# Machine-learning estimates for known or invented materials

| compound | symmetry | system | functional | remark | energy of defect formation with the Fermi level at the gap centre [eV] |
|---|---|---|---|---|---|
| Tb<sub>3</sub>ONTe<sub>2</sub> | C2/m | point defect Te<sub>N</sub>, at the allowed chemical potentials that minimize its formation energy | ML-r2SCAN with HSE06 band edges | further charges may be stable | 1.98 |
| CdTe (cadmium(II) telluride) | P6<sub>3</sub>mc | point defect F<sub>Te</sub>, at the allowed chemical potentials that minimize its formation energy | ML-r2SCAN+rVV10 with HSE06 band edges | further charges may be stable | 1.37 |